Estimates for ideal, clean interfaces

1. Zr(0001) on OsB2(210) (ruthenium diboride structure): surrogate r²SCAN+rVV10 (remark: this method has passed no lab check, and failed one on pairs that react) ideal work of separation (W_sep) 4.73 J/m^2
2. cubic Nb3Pt(110)/cubic Ni(110) interface: surrogate r²SCAN+rVV10 separation work 4.77 J/m^2
3. I4/mmm Y2BiO2(001) on Pnma GeSe(100): surrogate r²SCAN+rVV10 (remark: this method failed a lab check: work of separation) separation work 1.78 J/m^2
4. Pnma MoGe2(101) on Fd-3m C(100): surrogate r²SCAN+rVV10 (remark: this method failed a lab check: work of separation) separation work 3.61 J/m^2
5. hexagonal Ru7B3(0001)/cubic Nb3Te(111) interface: surrogate r²SCAN+rVV10 separation work 5.56 J/m^2
6. orthorhombic OsP2(001)/orthorhombic LaInO3(110) interface: surrogate r²SCAN+rVV10 separation work 2.02 J/m^2
7. R-3c Ni3C(01-12) on P21/c HfO2(10-1): surrogate r²SCAN+rVV10 (remark: this method failed a lab check: work of separation) separation work 1.67 J/m^2
8. P4/nmm LaSF(001) on I4/mmm Bi2O2Se(103): surrogate r²SCAN+rVV10 separation work 0.99 J/m^2